Estimates for ideal, clean interfaces

formula; functional; work of separation [J/m²]
Pm-3m PaIr3(100) on Fm-3m PrH2(111); ML-estimated r2SCAN+rVV10; 3.46